According to ML-r2SCAN, triclinic Y6Cu3SbS12 [#1] has a highest figure of merit for piezoelectric energy harvesting of 1.32 GPa.